Machine-learning estimates, not calculations

Crystal  Space group  System  Functional  Remark  Result
HfO2  Pca21  Nb on Hf's site next to Sr on Hf's site  surrogate HSE06 hybrid DFT  shallow levels aren't counted  transition level above valence band (+2/+1) 0.54 eV
zinc-blende GaAs  -  Zn–Fe defect pair (Zn<sub>Ga</sub>–Fe<sub>Ga</sub>)  estimated HSE06 hybrid DFT  shallow levels aren't counted  transition level above valence band (0/-1) 0.16 eV
GaN  P63mc  As migration by the interstitial mechanism, wurtzite, charge +1  surrogate HSE06 hybrid DFT  -  migration barrier 1.19 eV
sinoite (Si<sub>2</sub>N<sub>2</sub>O)  -  Y–C defect pair (Y<sub>Si</sub>–C<sub>O</sub>)  estimated HSE06 hybrid DFT  -  binding energy (positive if they attract) (C_O(-2) + Y_Si(-1) → C_O–Y_Si(-3)) -1.44 eV
SiC  P63mc  S migration by the vacancy mechanism, 4H, on Si's site, paired with a vacancy of Si, charge 0  surrogate r2SCAN meta-GGA  -  migration barrier 5.2 eV
diamond (C)  -  Na–B defect pair (Na<sub>i</sub>–B<sub>C</sub>)  ML-HSE06 hybrid DFT  -  binding energy (positive if they attract) (B_C(-1) + Na_i(+1) → B_C–Na_i(0)) 1.25 eV
m-ZrO<sub>2</sub>  -  Mn–Cl defect pair (Mn<sub>i</sub>–Cl<sub>O</sub>)  ML-HSE06 hybrid DFT  -  binding energy (positive if they attract) (Cl_O(0) + Mn_i(-1) → Cl_O–Mn_i(-1)) 0.42 eV
bixbyite Sc<sub>2</sub>O<sub>3</sub>  -  Hf interstitial migration, charge state +2  estimated r2SCAN meta-GGA  -  migration barrier 2.29 eV
wurtzite AlN  P6<sub>3</sub>mc  Sn–As defect pair (Sn<sub>Al</sub>–As<sub>Al</sub>)  surrogate HSE06 hybrid DFT  -  binding energy (positive if they attract) (As_Al(-2) + Sn_Al(-1) → As_Al–Sn_Al(-3)) 0.27 eV
HfZrO4  Pc  vacancy of Hf next to interstitial O, an ordered alloy  ML-HSE06 hybrid DFT  shallow levels aren't counted  transition level below conduction band (0/-1) 3.75 eV
cubic Y<sub>2</sub>O<sub>3</sub>  -  Li–Cu defect pair (Li<sub>i</sub>–Cu<sub>Y</sub>)  estimated HSE06 hybrid DFT  -  binding energy (positive if they attract) (Fermi level at mid-gap) 1.45 eV
alpha-Al<sub>2</sub>O<sub>3</sub>  R-3c  Mg–Fe defect pair (Mg<sub>Al</sub>–Fe<sub>Al</sub>)  surrogate HSE06 hybrid DFT  -  binding energy (positive if they attract) (Fe_Al(+1) + Mg_Al(0) → Fe_Al–Mg_Al(+1)) 0.85 eV
β-Ga<sub>2</sub>O<sub>3</sub>  -  P–Be defect pair (P<sub>O</sub>–Be<sub>Ga</sub>)  ML-estimated HSE06 hybrid DFT  shallow levels aren't counted  transition level above valence band (-1/-2) 3.39 eV
tetragonal SrTiO<sub>3</sub>  I4/mcm  Li–Sc defect pair (Li<sub>i</sub>–Sc<sub>Ti</sub>)  ML-estimated HSE06 hybrid DFT  -  binding energy (positive if they attract) (Sc_Ti(-1) + Li_i(+1) → Sc_Ti–Li_i(0)) -0.1 eV
cubic CaF<sub>2</sub>  -  Si–Se defect pair (Si<sub>Ca</sub>–Se<sub>F</sub>)  estimated HSE06 hybrid DFT  shallow levels aren't counted  transition level below conduction band (+2/+1) 6.47 eV
tetragonal SnO  -  Lu interstitial migration, charge state +1  ML-predicted r2SCAN meta-GGA  -  migration barrier 1.12 eV
MgO  Fm-3m  N–Cl defect pair (N<sub>O</sub>–Cl<sub>O</sub>)  estimated HSE06 hybrid DFT  -  binding energy (positive if they attract) (Cl_O(+1) + N_O(+3) → Cl_O–N_O(+4)) -0.48 eV
α-Ge  -  Pd–Ag defect pair (Pd<sub>Ge</sub>–Ag<sub>Ge</sub>)  ML-HSE06 hybrid DFT  shallow levels aren't counted  transition level above valence band (0/-1) 0.21 eV
cubic CdTe  -  Si–I defect pair (Si<sub>Te</sub>–I<sub>Te</sub>)  ML-estimated HSE06 hybrid DFT  shallow levels aren't counted  transition level above valence band (+1/-1) 0.51 eV
rutile TiO<sub>2</sub>  P4<sub>2</sub>/mnm  Fe–Ba defect pair (Fe<sub>Ti</sub>–Ba<sub>Ti</sub>)  surrogate HSE06 hybrid DFT  shallow levels aren't counted  transition level above valence band (+2/+1) 0.32 eV
zinc-blende ZnTe  -  Ta interstitial migration, charge state +2  ML-r2SCAN meta-GGA  -  migration barrier 1.54 eV
zinc-blende InP  F-43m  N–Ba defect pair (N<sub>P</sub>–Ba<sub>In</sub>)  ML-predicted HSE06 hybrid DFT  -  binding energy (positive if they attract) (Ba_In(-1) + N_P(0) → Ba_In–N_P(-1)) 0.73 eV
fcc Au  -  migration of the In<sub>Au</sub>–V<sub>Au</sub> pair  estimated r2SCAN meta-GGA  -  migration barrier 0.85 eV
α-quartz GeO<sub>2</sub>  -  Mo interstitial migration, charge state +1  estimated r2SCAN meta-GGA  -  migration barrier 0.86 eV
wurtzite BeO  P63mc  Li on Be's site next to N on O's site  surrogate HSE06 hybrid DFT  -  binding energy (positive if they attract) (Li_Be(-1) + N_O(+1) → Li_Be–N_O(0)) 1.31 eV
alpha-quartz SiO<sub>2</sub>  -  Se–B defect pair (Se<sub>O</sub>–B<sub>Si</sub>)  ML-estimated HSE06 hybrid DFT  -  binding energy (positive if they attract) (B_Si(+1) + Se_O(+2) → B_Si–Se_O(+3)) 3.87 eV
rutile SnO2  P42/mnm  Li on Sn's site next to Sb on Sn's site  ML-HSE06 hybrid DFT  shallow levels aren't counted  transition level above valence band (+1/0) 0.6 eV
zinc-blende GaP  -  Pd interstitial migration, charge state +2  ML-predicted r2SCAN meta-GGA  -  migration barrier 0.67 eV